Machine-learning estimates, not calculations

- crystalline InGaZnO4, with Ga and Zn ordered in rows, complex of As replacing an O atom and Nb replacing an In atom: ML-estimated HSE06 (remark: shallow levels aren't counted) +5/+3 level relative to the VBM 0.73 eV
- BAs, interstitially diffusing Mo in charge state +2, zinc-blende: ML-r2SCAN migration barrier 2.44 eV
- zinc-blende ZnSe (F-43m), nearest-neighbor pair of a H atom at an interstitial site and a Ga atom occupying a Zn site: estimated HSE06 energy gain upon Ga_Zn(+1) + H_i(-1) → Ga_Zn–H_i(0) 0.93 eV
- Hf0.5Zr0.5O2 in hafnia's polar orthorhombic form, with Hf and Zr in alternate (001) planes, interstitial Fe carrying total charge +3: ML-predicted r2SCAN energy barrier for diffusion (excluding formation) 2.47 eV
- SiGe, ordered as zinc blende (the real alloy is random), substitutional B on the Si site directly beside Ga on the Ge sublattice: surrogate HSE06 pair binding energy at total charge -2 -0.5 eV
- c-BN, Mg on B's site next to Mo on B's site: ML-predicted HSE06 (remark: shallow levels aren't counted) transition level above valence band (0/-1) 4.5 eV
- 4H-SiC, Cr_i-Mn_i pair: estimated HSE06 (remark: shallow levels aren't counted) E(+1/0) − E_VBM 2.45 eV
- wurtzite ZnO (P63mc), Ga_O-Se_O complex: estimated HSE06 reaction energy gain for Ga_O(+3) + Se_O(0) → Ga_O–Se_O(+3) 0.57 eV
- theta-Al2O3 (C2/m), Al on the O sublattice and a single Al vacancy side by side: surrogate HSE06 complex binding energy for total charge -2 3.49 eV
- zinc-blende GaP, Sc substituting for Ga directly beside As occupying one Ga site: surrogate HSE06 (remark: shallow levels aren't counted) transition level above valence band (+1/0) 1.15 eV
- alpha-quartz SiO2 (P3221), C on Si's site next to Nb on Si's site: ML-HSE06 binding energy in the neutral charge state 0.98 eV
- monoclinic HfO2, substitutional Te on the O site with a single K atom replacing Hf as its nearest neighbour: surrogate HSE06 complex binding energy, K_Hf(-3) + Te_O(0) → K_Hf–Te_O(-3) 1.02 eV
- diamond cubic Si (Fd-3m), nitrogen interstitial beside zinc replacing a silicon atom: surrogate HSE06 stabilization energy of the pair in Zn_Si(-1) + N_i(0) → Zn_Si–N_i(-1) 1.57 eV
- WSe2 (P63/mmc), S in interstitial configuration in charge state 0, bulk 2H: ML-predicted HSE06 energy barrier for diffusion (excluding formation) 1.06 eV
- baddeleyite (ZrO2), complex of one Be atom in place of a host Zr atom and the O interstitial at nearest-neighbour separation: estimated HSE06 (remark: shallow levels aren't counted) transition level above valence band (+1/0) 1.09 eV
- rutile GeO2 (P42/mnm), arsenic at an oxygen site next to substitutional gallium on the germanium sublattice: ML-estimated HSE06 neutral-state association energy 1.91 eV